These calculated values have been blurred a little, so none is exact.

Approximate r2SCAN segregation energy from bulk In0.5Al0.5As for S in place of As or P at the interface of In0.5Al0.5As on InP(001) (0.72×10¹⁴ per cm²): -0.12 eV.
The approximate r2SCAN data give the segregation energy from bulk AlN for substitutional S on the N site at the AlN/GaN(0001) interface (2D concentration of 2.85×10¹⁴ atoms per cm²) as about -0.67 eV.
Applied to substitutional Tl on Ge or Si sites at the Si0.5Ge0.5/Si(001) interface (2D concentration of 0.84×10¹⁴ atoms per cm²) (remark: the alloy is an ordered stand-in), approximate r2SCAN gives the ΔE_seg (bulk Si → interface) as -0.1 eV.
Approximate HSE06 puts the segregation energy from bulk AlN for interstitial F at the AlN/GaN(0001) interface (2D concentration of 2.85×10¹⁴ atoms per cm²) at about 0.32 eV.
Approximate r2SCAN | substitutional O on the N site at the In0.25Ga0.75N/GaN(0001) interface (2D concentration of 2.85×10¹⁴ atoms per cm²) | segregation energy from bulk GaN | -0.51 eV
The short answer is that the approximate r2SCAN segregation energy from bulk Si0.75Ge0.25 for Sb in place of Ge or Si at the interface of Si0.75Ge0.25 on Si(001) (0.84×10¹⁴ per cm²) (remark: the alloy is an ordered stand-in) is about 0.02 eV.
Going by approximate r2SCAN, the segregation energy from bulk In0.25Ga0.75N for the Cd-for-Ga or Cd-for-In substitution at the heterointerface of In0.25Ga0.75N on (0001)-oriented GaN (2D concentration of 2.85×10¹⁴ atoms per cm²) (remark: a nearly equal site gives another shift) should be about 0.1 eV.
What does approximate HSE06 give for the ΔE_seg (bulk Ge → interface) of interstitial fluorine at the interface of germanium grown on (111)-oriented silicon (2D concentration of 1.95×10¹⁴ atoms per cm²) (remark: another sort of site lies lower)? 0.0 eV.
Method: approximate r2SCAN; property: segregation energy from bulk GaN; structure: interstitial Cl at the AlN/GaN(0001) interface (2D concentration of 2.85×10¹⁴ atoms per cm²); value: -0.19 eV.
Here the ΔE_seg (bulk Ge → interface) for substitutional Sn on Ge or Si sites at the Ge/Si(111) interface (2D concentration of 1.95×10¹⁴ atoms per cm²) is given by approximate HSE06 as -0.12 eV.
